These calculated values have been blurred a little, so none is exact.

For a system consisting of W on Hf's site next to a vacancy of Hf in monoclinic HfO2 (P21/c) (remark: the host may rearrange around W_Hf–v_Hf(+1); the host may rearrange around W_Hf–v_Hf(0); W_Hf–v_Hf can rearrange into a lower defect), the approximate HSE06 metastable transition level ε(1+/0) measured down from the CBM is 3.91 eV.
The approximate HSE06 functional places the metastable transition level ε(1+/0) measured down from the CBM for the P(Si)-Hᵢ associate in zircon-type ZrSiO₄ at 3.14 eV.
The approximate HSE06 association energy (Fermi level at the host's own trapped hole's level, positive means attraction) for the Va(O)-Hᵢ associate in tetragonal strontium titanate (remark: sensitive to the host's soft mode; the perfect host can distort, which the reference lacks) is -0.04 eV.
The value we adopt for the approximate r2SCAN+rVV10 with HSE06 band edges electron barrier from CsH into TiS₂ of CsH (111) (Fm3̄m) covered by TiS₂ (0001) (P3̄m1) is about -2.5 eV.
For the C(O)-Ca(Zr) associate in monoclinic zirconia (remark: the host may rearrange around Ca_Zr(0)), the approximate HSE06 association energy (neutral pair from neutral constituents, positive means attraction) is 4.94 eV.
For the site energy inside Si₀.₇₅Ge₀.₂₅ with respect to that inside Si for Ga in place of Ge or Si at the interface of Si0.75Ge0.25 on Si(001) (1.69×10¹⁴ per cm²) (remark: the alloy is an ordered stand-in), the approximate HSE06 value is about -0.25 eV.
For the association energy (B(Al)× + Va(Al)× ⇌ (B(Al)-Va(Al))×, positive means attraction) of the B(Al)-Va(Al) associate in wurtzite aluminum nitride (remark: B_Al–v_Al can rearrange into a lower defect; v_Al can rearrange into a lower defect), approximate r2SCAN yields about 0.32 eV.
